Surrogate-model predictions

beta-Ga2O3 (space group C2/m), complex of Cu replacing a Ga atom and a Sb atom occupying a Ga site by ML-estimated HSE06 -> binding energy associated with Cu_Ga(-2) + Sb_Ga(0) → Cu_Ga–Sb_Ga(-2) 0.28 eV
monoclinic HfO2, Ti_Hf-W_Hf complex by surrogate HSE06 (remark: shallow levels aren't counted) -> -1/-2 ionization level above the VBM 5.08 eV
WS2 (space group P63/mmc), vanadium migration by the interstitial mechanism, bulk 2H, charge +2 by ML-estimated DFT (r2SCAN) -> migration barrier 1.4 eV
cubic GaP, vacancy on the P site beside a F atom occupying a P site by ML-HSE06 (remark: shallow levels aren't counted) -> transition level above valence band (0/-1) 1.39 eV
α-Al2O3 (space group R-3c), S_O-Sb_Al complex by ML-estimated HSE06 -> reaction energy gain for S_O(0) + Sb_Al(+2) → S_O–Sb_Al(+2) 0.63 eV
HfSiO4 (space group I41/amd), 0 state of interstitial Ti, zircon-type by ML-HSE06 -> rate-limiting migration barrier 0.7 eV
zinc-blende InP, N_P-Si_In pair by surrogate HSE06 -> binding energy (Fermi level at the conduction band's bottom) -0.09 eV
4H-SiC (space group P63mc), Co atom at an interstitial site beside Zn substituting for Si by ML-estimated HSE06 (remark: shallow levels aren't counted) -> transition level above valence band (+1/0) 0.49 eV